Machine-learning estimates for known or invented materials

| Compound | Method | Remark | Formation energy per atom [eV per atom] |
|---|---|---|---|
| amorphous hafnium zirconium oxynitride (Zr/(Hf+Zr) = 0.26, N/(N+O) = 0.29) | ML-r²SCAN+rVV10 | a learned potential made the glass | -3.10 |
| amorphous Cr44Zr56 at 1.779 g/cm³ | ML-r²SCAN+rVV10 | a learned potential made the glass | 0.30 |
| amorphous Si0.86Ti0.14Ox | ML-r²SCAN+rVV10 | a learned potential made the glass | -3.01 |
| Fe0.71P0.2Ir0.09 glass | ML-r²SCAN | a learned potential made the glass | -0.12 |
| amorphous Si50Ni23Hf14W13 oxide | ML-r²SCAN+rVV10 | a learned potential made the glass | -2.74 |
| amorphous Zn0.65S0.23Ge0.12 | ML-r²SCAN+rVV10 | a learned potential made the glass | -0.17 |
| Ni0.63Mo0.24B0.13 glass | ML-r²SCAN | a learned potential made the glass | 0.02 |
| amorphous Zr71Ba29 oxide | ML-r²SCAN+rVV10 | a learned potential made the glass | -3.58 |
| amorphous Ni80B14Mo6 | ML-r²SCAN | a learned potential made the glass | 0.01 |
| amorphous Nb78Ta17Pd5 oxide | ML-r²SCAN+rVV10 | a learned potential made the glass | -2.81 |
| melt-quenched amorphous Sn$_{0.59}$In$_{0.17}$Al$_{0.16}$Zn$_{0.08}$O$_x$ | ML-r²SCAN+rVV10 | a learned potential made the glass | -1.95 |
| amorphous Si0.66Ge0.21Nb0.13O2.06 | ML-r²SCAN+rVV10 | a learned potential made the glass | -2.69 |
| Ni0.62Mo0.17P0.15Ge0.06 glass | ML-r²SCAN | a learned potential made the glass | -0.18 |
| W0.69Co0.16Zr0.15 glass | ML-r²SCAN | a learned potential made the glass | 0.31 |
| amorphous La0.67Ta0.23Si0.1O1.78 | ML-r²SCAN+rVV10 | a learned potential made the glass | -3.56 |
| amorphous Ga0.54Ti0.27Zn0.19O1.54 | ML-r²SCAN+rVV10 | a learned potential made the glass | -2.34 |
| amorphous Sr69Al31 oxynitride with 58% N | ML-r²SCAN+rVV10 | a learned potential made the glass | -1.91 |
| amorphous W60P28S12 oxide | ML-r²SCAN+rVV10 | a learned potential made the glass | -2.17 |
| amorphous B0.57P0.38K0.05O1.83 | ML-r²SCAN+rVV10 | a learned potential made the glass | -2.42 |
| amorphous La0.53Ti0.39Nb0.08O1.78 | ML-r²SCAN+rVV10 | a learned potential made the glass | -3.58 |
| amorphous S0.86As0.14 | ML-r²SCAN+rVV10 | a learned potential made the glass | 0.04 |
| amorphous aluminum silicon oxynitride (Si/(Al+Si) = 0.45, N/(N+O) = 0.32) | ML-r²SCAN+rVV10 | a learned potential made the glass | -2.42 |
| amorphous Hf0.54Ti0.41Sn0.05Ox | ML-r²SCAN+rVV10 | a learned potential made the glass | -3.47 |
| amorphous In0.65La0.21Hf0.14O1.57 | ML-r²SCAN+rVV10 | a learned potential made the glass | -2.50 |
| amorphous Sn0.76Hf0.17Al0.07O1.96 | ML-r²SCAN+rVV10 | a learned potential made the glass | -2.16 |
| amorphous Sn0.46In0.26P0.19W0.09O2.06 | ML-r²SCAN+rVV10 | a learned potential made the glass | -1.95 |
| amorphous Al67Ti21Hf12 oxide | ML-r²SCAN+rVV10 | a learned potential made the glass | -3.32 |
| amorphous silicon magnesium oxynitride (Mg/(Si+Mg) = 0.32, N/(N+O) = 0.63) | ML-r²SCAN+rVV10 | a learned potential made the glass | -1.77 |
| amorphous Ta0.92La0.05P0.03O2.45 | ML-r²SCAN+rVV10 | a learned potential made the glass | -3.05 |
| amorphous Hf0.5Sr0.32Nb0.18O1.77 | ML-r²SCAN+rVV10 | a learned potential made the glass | -3.48 |
| amorphous Ge42Hf30Bi28 oxide | ML-r²SCAN+rVV10 | a learned potential made the glass | -2.25 |
| amorphous Ge0.53Te0.27Se0.2 | ML-r²SCAN+rVV10 | a learned potential made the glass | 0.01 |